Calculated results with some random noise added

[approximate HSE06] cubic BN, C_B-Mg_B pair: binding energy (positive if they attract) (between neutral defects) = 5.61 eV
[approximate HSE06] α-Al2O3, O atom at an interstitial site beside C replacing an Al atom (remark: some electrons of C_Al–O_i(-5) may be the host's own; C_Al–O_i(-5) may not be converged; the host may rearrange around C_Al(-3)): binding energy (positive if they attract) (C_Al(-3) + O_i(-2) → C_Al–O_i(-5)) = -0.26 eV
[approximate HSE06] Si-I, Au at a site normally held by Si immediately neighbouring an extra Si atom between lattice sites (remark: Au_Si–Si_i(0) has rearranged away from the named sites): neutral binding energy = 2.6 eV
[approximate HSE06] diamond-cubic Ge, N on Ge's site next to N on Ge's site: binding energy (Fermi level at the conduction band's bottom) = 1.39 eV
[approximate HSE06] 4H-SiC, B on Si's site next to interstitial O (remark: B_Si–O_i can rearrange into a lower defect): pair binding energy (B_Si(-1) + O_i(+1) → B_Si–O_i(0)) = 1.94 eV
[approximate HSE06] HfSiO4 in I41/amd, titanium replacing a hafnium atom beside phosphorus in place of one silicon atom: binding energy (positive if they attract) (P_Si(+1) + Ti_Hf(-1) → P_Si–Ti_Hf(0)) = 0.65 eV
[approximate HSE06] monoclinic HfO2, Si-on-Hf substitution with a single O interstitial as its nearest neighbour: binding energy for all-neutral constituents = 0.19 eV
[approximate HSE06] monoclinic ZrO2, complex of Cl replacing an O atom and a Nb_Zr substitution (remark: the host may rearrange around Cl_O(+3)): binding energy (positive if they attract) (Cl_O(+3) + Nb_Zr(+1) → Cl_O–Nb_Zr(+4)) = -0.81 eV